{"compound": "glassy Si0.85La0.15OxNy (N/(N+O) = 0.07)", "method": "ML-DFT-r2SCAN", "remark": "a learned potential made the glass", "predicted gap with tail states [eV]": 3.9}
{"compound": "Sr6TeS4", "space_group": "#63", "system": "(010) surface plane", "method": "ML-r2SCAN+rVV10", "work function [eV]": 3.1}